Surrogate-model predictions

Compound	Space group	System	Functional	Result
wurtzite aluminium nitride	-	pair made of silver incorporated on the aluminum sublattice and silicon incorporated on the aluminum sublattice	ML-estimated HSE06	binding energy (positive if they attract) (Ag_Al(-1) + Si_Al(+1) → Ag_Al–Si_Al(0)) 0.78 eV
HfZrO4	Pc	Cu migration by the interstitial mechanism, ordered ferroelectric, charge +1	surrogate HSE06	migration barrier 1.19 eV